{"formula": "Pt2Ge on top of GaP (001)", "xc": "ML-r²SCAN", "interface energy per unit area [J/m2]": 0.42}
{"formula": "CoAu2(CSb)8·8H2O", "sg": "#2", "xc": "ML-r2SCAN+rVV10", "hole mass [m_0]": 3.17}
{"formula": "Mo6BaO12", "sg": "#148", "xc": "ML-r²SCAN", "ε_elec from r2SCAN": 7.02}
{"formula": "LaLu0.5Al0.5O3/YInO3 heterojunction, strained to SrTiO3 (001)", "xc": "an ML model of a dielectric-dependent hybrid + spin-orbit coupling", "remark": "this method failed a lab check", "valence band offset of the first layer with respect to the second layer [eV]": 0.04}